Output of a DFT surrogate for known or invented materials

Crystal  Space group  Case  Method  Remark  Transition level below conduction band (0/-1) [eV]
AlN  P6_3mc, hexagonal  Ti_Al  ML-DD-RSH-CAM  further charges may be stable  0.76
Ca3Ga2N4  C2/c, monoclinic  Ga_Ca  ML-r2SCAN with HSE06 band edges  further charges may be stable  0.94
Ga2Se3  P6_1, hexagonal  Ga_i  ML-r2SCAN with HSE06 band edges  further charges may be stable  0.35
CdZn4TeSe4  I-4m2, tetragonal  N_Te  ML-r2SCAN+rVV10 with HSE06 band edges  further charges may be stable  1.83